Estimates, from a fitted model

Columns: ML-estimated band gap [electron volts]; ML-estimated highest Γ-point phonon frequency [cm⁻¹]; ML-estimated bulk modulus [GPa]
Mg3Bi0.9Te1.1 is 0.68 260 40.5
InSb0.9P0.1 is 0.20 270 49.8
BaK2S11Se2Ta2 is 2.06 480 21.6
Zn0.7S0.3 is 1.60 300 58
KYSi2O6 (P21/c) is 6.83 1100 69
GaAs0.97Bi0.03 is 1.18 270 73
In1.4Ga0.6CuS3.5 is 1.71 380 64
BaS0.7Te0.3 is 3.35 190 41.9
Sb1.3As0.7Te3 is 0.38 180 36.1
Cs4SnCl6 is 4.10 200 12.4
cubic Nd2ZnS4 (No. 227) is 2.36 340 70
GaSb0.99N0.01 is 0.59 280 57
NiH2CO3 is 3.84 3100 39.4
HgTe0.9Se0.1I is 1.73 210 19.2
Ag0.1Cu1.83Zn0.98Si1.03Se4 is 2.24 420 73
As0.64P0.36 is 0.29 380 32.5
BaLi2SnSe3.92O0.08 is 2.19 390 32.6
In2S2Se is 1.98 340 33.5
Ga0.5Cu0.5Se3.5 is 1.42 270 24.3
SrI3 is 3.51 140 16.6
Cs4Cd4HgSn6O19 is 2.82 720 93
monoclinic Ba2As1.2Bi0.8Se5 (No. 4) is 1.23 250 33.4
Cl0.9Sb0.1 is 2.75 470 7.2
CsCrF6 is 2.24 720 11.7